Estimated by a model fitted to DFT

formula & functional & remark & work of separation [J m-2] \\
\hline
Pnma LaAsTe(001)/I4/mmm Ba2HfS4(110) junction & ML-predicted r²SCAN+rVV10 & - & 0.76 \\
Pm-3m PdCu3(100) on Fd-3m ZrW2(110) & ML-predicted r²SCAN+rVV10 & - & 4.34 \\
V(110) on N-ended Ti3AlN(111) (antiperovskite structure) & ML-predicted r²SCAN+rVV10 & this method has passed no lab check, and failed one on pairs that react & 5.06 \\
P-3m1 TiSe2(0001) on I41/amd WB(001) & ML-predicted r²SCAN+rVV10 & - & 1.02 \\
I4/m Ta4N5(100) on Fddd TiSi2(001) & ML-predicted r²SCAN+rVV10 & - & 3.16 \\
Pnnm CuSe2(010) on Pm-3m HoRh(100) & ML-predicted r²SCAN+rVV10 & - & 3.46 \\
Cmcm Zr3AlN(021)/Im-3m Na(100) junction & ML-predicted r²SCAN+rVV10 & - & 1.1 \\
Pm-3m ScRh3(100)/Fm-3m Al(111) junction & ML-predicted r²SCAN+rVV10 & - & 5.47 \\